YPd2In3 intermetallic (Immm, #71) by ML-r2SCAN → G-modulus 31.3 GPa
Tl3Sc2CrSe6 (C2/m) by ML-r2SCAN+rVV10 → G-modulus 26.8 GPa